Surrogate-model predictions

ML-r2SCAN+rVV10 gives HfSi2(001) [Cmcm] grown on NbGa3(112) [I4/mmm] an ideal work of separation (W_sep) of 2.55 J m-2.
ML-r2SCAN+rVV10 predicts that Fm-3m LaMg3(111) on R-3 NiTiO3(0001) (remark: this method failed a lab check: work of separation) has an ideal work of separation (W_sep) of 2.86 J m-2.
ML-r2SCAN+rVV10 gives Tl(10-10) [P6_3/mmc] grown on AuSn4(001) [Ccce] an ideal work of separation (W_sep) of 1.07 J m-2.
ML-r2SCAN+rVV10 predicts that Fm-3m TaN(100) on P4/mcc NbTe4(100) has an ideal work of separation (W_sep) of 1.08 J m-2.
ML-r2SCAN+rVV10 predicts that LuIr2(111) [Fd-3m] grown on C(0001) [P6_3/mmc] has an ideal work of separation (W_sep) of 0.94 J m-2.
ML-r2SCAN+rVV10 predicts that TaTe2(20-1) [C2/m] grown on MnSb(10-10) [P6_3/mmc] has an ideal work of separation (W_sep) of 0.48 J m-2.
ML-r2SCAN+rVV10 gives Fm-3m YSb(100) on Im-3m Li(100) an ideal work of separation (W_sep) of 1 J m-2.
ML-r2SCAN+rVV10 predicts that the Sr(001)–Pt-terminated PtCoO2(0001) interface (remark: this method has passed no lab check, and failed one on pairs that react) has a separation work of 3.33 J m-2.
ML-r2SCAN+rVV10 gives PtSe2(0001) [P-3m1] grown on GdSb(100) [Fm-3m] an ideal work of separation (W_sep) of 1.18 J m-2.
ML-r2SCAN+rVV10 gives Pd4Se(001) [P-42_1c] grown on HfO2(001) [P4_2/nmc] (remark: this method failed a lab check: work of separation) an ideal work of separation (W_sep) of 1.31 J m-2.
ML-r2SCAN+rVV10 gives Fm-3m InTe(100) on I-42m Cu2CdSnTe4(101) (remark: this method failed a lab check: work of separation) an ideal work of separation (W_sep) of 0.6 J m-2.
ML-r2SCAN+rVV10 gives Rb2Se(110) [Fm-3m] grown on Pb2ZrTiO6(100) [I4mm] [perovskite (110)] an ideal work of separation (W_sep) of 0.94 J m-2.
ML-r2SCAN+rVV10 predicts that Co(0001) [P6_3/mmc] grown on CsH(110) [Fm-3m] (remark: this method failed a lab check: work of separation) has an ideal work of separation (W_sep) of 1.13 J m-2.
ML-r2SCAN+rVV10 gives PrB6(111) [Pm-3m] grown on WSe2(0001) [P6_3/mmc] (remark: this method failed a lab check: work of separation) an ideal work of separation (W_sep) of 0.42 J m-2.
ML-r2SCAN+rVV10 gives P42/mnm SnO2(110) on Fm-3m AgBr(100) an ideal work of separation (W_sep) of 0.73 J m-2.
ML-r2SCAN+rVV10 predicts that Pd4S(100) [P-42_1c] grown on Y2BiO2(101) [I4/mmm] has an ideal work of separation (W_sep) of 1.99 J m-2.
ML-r2SCAN+rVV10 gives the Cr(110)–ReB2(11−20) interface (remark: this method has passed no lab check, and failed one on pairs that react) a separation work of 4.88 J m-2.
ML-r2SCAN+rVV10 predicts that Fm-3m Co2FeAl(111) on P-6m2 NbN(10-10) has an ideal work of separation (W_sep) of 2.85 J m-2.
ML-r2SCAN+rVV10 predicts that ZnSiO3(100) [C2/c] grown on SrMnO3(111) [Pm-3m] has an ideal work of separation (W_sep) of 1.61 J m-2.
ML-r2SCAN+rVV10 predicts that Fm-3m Li2Se(111) on Pm-3m Mg3NF3(100) has an ideal work of separation (W_sep) of 0.54 J m-2.
ML-r2SCAN+rVV10 predicts that Zn(0001) [P6_3/mmc] grown on MoB2(10-14) [R-3m] has an ideal work of separation (W_sep) of 2.05 J m-2.
ML-r2SCAN+rVV10 gives CdZnTe2(100) [P-4m2] [zincblende (110)] grown on Ag2GeS3(110) [Cmc2_1] an ideal work of separation (W_sep) of 0.34 J m-2.
ML-r2SCAN+rVV10 gives Pm-3m YZn(110) on P212121 ZnO2H2(001) (remark: this method failed a lab check: work of separation) an ideal work of separation (W_sep) of 2.16 J m-2.
ML-r2SCAN+rVV10 predicts that Cr2AlC(10-10) [P6_3/mmc] grown on AgAlO2(10-10) [P6_3/mmc] (remark: this method failed a lab check: work of separation) has an ideal work of separation (W_sep) of 1.37 J m-2.